ML-HSE06+SOC gives InAlAs (In content 81.25%)/InAsP (P content 50%), coherently strained to (001)-oriented InP an estimated first layer's gap of 0.75 eV.

ML-HSE06+SOC gives Hg₀.₆₂₅Cd₀.₃₇₅Se₀.₃₁₂₅Te₀.₆₈₇₅/Zn₀.₄₃₇₅Cd₀.₀₆₂₅Mg₀.₅Te, coherently strained to (001)-oriented Zn₀.₁₂₅Cd₀.₈₇₅Te an estimated first layer's gap of 0.145 eV.

ML-HSE06+SOC gives AlSb/In₀.₁₂₅Al₀.₄₃₇₅Ga₀.₄₃₇₅P, coherently strained to (001)-oriented In₀.₃₇₅Al₀.₆₂₅As an estimated first layer's gap of 0.98 eV.

ML-HSE06+SOC gives SiGe (Ge content 40.625%)/AlAsSb (Sb content 18.75%), coherently strained to (001)-oriented InP an estimated first layer's gap of 0.407 eV.

ML-HSE06+SOC predicts that AlGaAs (Al content 37.5%)/AlAsSb (Sb content 56.25%), coherently strained to (001)-oriented GaAs has an estimated first layer's gap of 1.83 eV.

ML-HSE06+SOC gives Al₀.₄₃₇₅Ga₀.₅₆₂₅As₀.₅P₀.₅/In₀.₃₁₂₅Al₀.₆₈₇₅As₀.₁₂₅P₀.₈₇₅, coherently strained to (001)-oriented GaSb an estimated first layer's gap of 0.58 eV.

ML-HSE06+SOC predicts that InAlAs (In content 37.5%)/AlAsSb (Sb content 56.25%), coherently strained to (001)-oriented In₀.₅₄Al₀.₄₆As has an estimated first layer's gap of 1.59 eV.

ML-HSE06+SOC predicts that ZnSe0.5Te0.5/InP on InP(110) has an estimated first layer's gap of 1.90 eV.

ML-HSE06+SOC predicts that InGaP (In content 56.25%)/InAlP (In content 37.5%), coherently strained to (110)-oriented AlAs₀.₆₈₇₅Sb₀.₃₁₂₅ has an estimated first layer's gap of 1.37 eV.

ML-HSE06+SOC gives InGaAs (In content 68.75%)/In₀.₇₅Al₀.₀₆₂₅Ga₀.₁₈₇₅P, coherently strained to (001)-oriented InAs₀.₆₈₇₅P₀.₃₁₂₅ an estimated first layer's gap of 0.349 eV.

ML-HSE06+SOC gives In₀.₂₅Ga₀.₇₅As₀.₃₁₂₅P₀.₆₈₇₅/AlGaAs (Al content 87.5%), coherently strained to (110)-oriented Ge an estimated first layer's gap of 1.72 eV.

ML-HSE06+SOC gives GaAs₀.₀₆₂₅P₀.₇₅Sb₀.₁₈₇₅/SiGe (Ge content 87.5%), coherently strained to (001)-oriented Si₀.₅₉Ge₀.₄₁ an estimated first layer's gap of 1.47 eV.

ML-HSE06+SOC gives In0.8125Ga0.1875As/GaAs on Si0.25Ge0.75(001) an estimated first layer's gap of 0.434 eV.

ML-HSE06+SOC gives AlAsSb (Sb content 56.25%)/In₀.₂₅Al₀.₃₁₂₅Ga₀.₄₃₇₅As, coherently strained to (001)-oriented InP an estimated first layer's gap of 1.48 eV.

ML-HSE06+SOC predicts that Al0.0625Ga0.9375Sb/In0.0625Ga0.9375As0.0625Sb0.9375 on InAs(110) has an estimated first layer's gap of 0.65 eV.

ML-HSE06+SOC gives Ge/In₀.₁₈₇₅Al₀.₂₅Ga₀.₅₆₂₅P, coherently strained to (110)-oriented Ge an estimated first layer's gap of 0.71 eV.

ML-HSE06+SOC gives InAsP (P content 37.5%)/AlSb, coherently strained to (001)-oriented InAs an estimated first layer's gap of 0.56 eV.

ML-HSE06+SOC predicts that AlGaAs (Al content 12.5%)/AlAsP (P content 81.25%), coherently strained to (001)-oriented InP has an estimated first layer's gap of 0.81 eV.

ML-HSE06+SOC predicts that GaAs/SiGe (Ge content 21.875%), coherently strained to (001)-oriented Ge has an estimated first layer's gap of 1.15 eV.

ML-HSE06+SOC predicts that Ge/SiGe (Ge content 71.875%), coherently strained to (001)-oriented Si has an estimated first layer's gap of 0.460 eV.

ML-HSE06+SOC predicts that InGaAs (In content 56.25%)/SiGe (Ge content 93.75%), coherently strained to (001)-oriented In₀.₁₅Ga₀.₈₅As has an estimated first layer's gap of 0.67 eV.

ML-HSE06+SOC predicts that In₀.₉₃₇₅Al₀.₀₆₂₅As₀.₆₈₇₅Sb₀.₃₁₂₅/In₀.₆₂₅Al₀.₃₇₅As₀.₈₇₅Sb₀.₁₂₅, coherently strained to (001)-oriented InAs has an estimated first layer's gap of 0.161 eV.

ML-HSE06+SOC predicts that In₀.₈₇₅Ga₀.₁₂₅As₀.₅₆₂₅P₀.₄₃₇₅/In₀.₄₃₇₅Ga₀.₅₆₂₅As₀.₈₁₂₅P₀.₁₈₇₅, coherently strained to (110)-oriented InAs has an estimated first layer's gap of 0.479 eV.

ML-HSE06+SOC gives AlAs0.5625P0.4375/AlAs0.3125P0.6875 on GaAs(001) an estimated first layer's gap of 1.92 eV.